Predictions of a model fitted to DFT for materials that may not exist

When a MoBeTi(101) slab (space group P4/nmm, tetragonal) is calculated with ML-r2SCAN, the WF is 4.1 eV.